At the ML-r2SCAN+rVV10 with HSE06 band edges level, tin substituting for copper in monoclinic Cu2Ga2Te3S (#5) (defect formation energy minimized over growth conditions) (remark: further charges may be stable) shows a defect formation energy E^f for a mid-gap Fermi level of 1.9 eV. At the ML-r2SCAN+rVV10 with HSE06 band edges level, lithium substituting for calcium in monoclinic BaCa5Te6 (#12) (defect formation energy minimized over growth conditions) (remark: further charges may be stable) shows a defect formation energy E^f for a mid-gap Fermi level of 0.1 eV. According to ML-r2SCAN with HSE06 band edges, aluminum substituting for boron in λ-PrBO3 (defect formation energy minimized over growth conditions) (remark: further charges may be stable) has a defect formation energy E^f for a mid-gap Fermi level of 1.4 eV. At the ML model of the study of a defect (r2SCAN, against HSE06's band edges) level, interstitial hydrogen in monoclinic B4C (#8) (remark: further charges may be stable) shows a defect formation enthalpy at mid-gap E_F under the growth conditions most favourable to the defect of 2.4 eV. According to ML-r2SCAN with HSE06 band edges, interstitial hydrogen in monoclinic Ca2V2O7 (#12) (defect formation energy minimized over growth conditions) (remark: further charges may be stable) has a defect formation energy E^f for a mid-gap Fermi level of 0.1 eV. According to ML-r2SCAN+rVV10 with HSE06 band edges, a missing tellurium atom in monoclinic Ag2HgThTe3Se (#8) (defect formation energy minimized over growth conditions) (remark: further charges may be stable) has a defect formation energy E^f for a mid-gap Fermi level of 1.7 eV. At the ML-r2SCAN+rVV10 with HSE06 band edges level, a missing tellurium atom in monoclinic Hg2CdTe3 (#9) (defect formation energy minimized over growth conditions) (remark: further charges may be stable) shows a defect formation energy E^f for a mid-gap Fermi level of 1.2 eV. At the ML-r2SCAN with HSE06 band edges level, nitrogen substituting for oxygen in rhombohedral La3InO6 (#146) (defect formation energy minimized over growth conditions) (remark: further charges may be stable) shows a defect formation energy E^f for a mid-gap Fermi level of 2.7 eV. According to ML-r2SCAN with HSE06 band edges, a zinc interstitial in cubic SrZn7Te8 (#216) (defect formation energy minimized over growth conditions) (remark: further charges may be stable) has a defect formation energy E^f for a mid-gap Fermi level of 1.4 eV. According to ML-r2SCAN with HSE06 band edges, a missing arsenic atom in tetragonal YAsO4 (#88) (defect formation energy minimized over growth conditions) (remark: further charges may be stable) has a defect formation energy E^f for a mid-gap Fermi level of 6.2 eV. According to an ML model of the study of a defect (r2SCAN+rVV10, against HSE06's band edges), phosphorus substituting for sulfur in monoclinic Ag2CdSnSe2S2 (#5) (remark: further charges may be stable) has a defect formation enthalpy at mid-gap E_F under the growth conditions most favourable to the defect of 1.5 eV. At the ML-r2SCAN with HSE06 band edges level, a missing rhodium atom in monoclinic SrRh2O4 (#13) (defect formation energy minimized over growth conditions) (remark: further charges may be stable) shows a defect formation energy E^f for a mid-gap Fermi level of 1.0 eV. At the ML-r2SCAN+rVV10 with HSE06 band edges level, tellurium substituting for phosphorus in orthorhombic Cs2P3 (#69) (defect formation energy minimized over growth conditions) (remark: further charges may be stable) shows a defect formation energy E^f for a mid-gap Fermi level of 1.5 eV. At the ML model of the study of a defect (r2SCAN, against HSE06's band edges) level, Rh on Si's site in Si (Fd-3m) (remark: further charges may be stable) shows a defect formation enthalpy at mid-gap E_F under the growth conditions most favourable to the defect of 2.2 eV. At the ML-r2SCAN with HSE06 band edges level, a carbon interstitial in monoclinic H35C17N7O5 (#12) (defect formation energy minimized over growth conditions) (remark: further charges may be stable) shows a defect formation energy E^f for a mid-gap Fermi level of 3.8 eV. According to ML-r2SCAN with HSE06 band edges, sulfur substituting for selenium in tetragonal CuMg2GaSe4 (#121) (defect formation energy minimized over growth conditions) (remark: further charges may be stable) has a defect formation energy E^f for a mid-gap Fermi level of 0.2 eV.